# Estimates from a network trained on simulations for real and hypothetical materials

Calculations on BaNbReO<sub>7</sub> (space group R-3) with ML-HSE06 yield an estimated band gap of 4.50 eV.
Calculations on Cr<sub>3</sub>Hf on amorphous hafnium oxide with ML-r2SCAN (remark: a learned potential made the glass) yield a unrelaxed work of separation of 3.44 J/m².
Calculations on a-Ni<sub>0.57</sub>Te<sub>0.43</sub> with ML-r2SCAN (remark: a learned potential made the glass) yield a density of 7.24 g/cm³.
With ML-r2SCAN, we obtain for CsSiNi2Ge (space group P-4m2) a bulk modulus of 37.0 GPa.
Calculations on InSc(PO<sub>4</sub>)<sub>2</sub>(0001) surface (space group P-3m1) (from the bulk band edges) with ML-r2SCAN yield an ionization energy of 7.40 eV.
With ML-HSE06, we obtain for Na<sub>3</sub>AlI<sub>6</sub> (space group R3) an estimated band gap of 3.60 eV.
Calculations on SrBaAs<sub>2</sub>O<sub>7</sub> (space group P-1) with ML-HSE06 yield an electronic permittivity of 2.86.
With ML-r2SCAN with HSE06 band edges, we obtain for F<sub>i</sub> in BiGa<sub>2</sub>O<sub>4</sub>F (space group P3<sub>2</sub>) (in the growth that favours it most) (remark: further charges may be stable) a formation energy with Fermi level in mid gap of 0.86 eV.